crystal, functional, remark, static dielectric constant
"a-Ta₂O₅–SrO–HfO₂ (63.9 mol% Ta₂O₅, 32.8 mol% SrO, 3.3 mol% HfO₂)", ML-r²SCAN, a learned potential made the glass, 17.3
"a-SiO₂–TiO₂–Li₂O (56.8 mol% SiO₂, 37.9 mol% TiO₂, 5.3 mol% Li₂O)", ML-r²SCAN, a learned potential made the glass, 8.3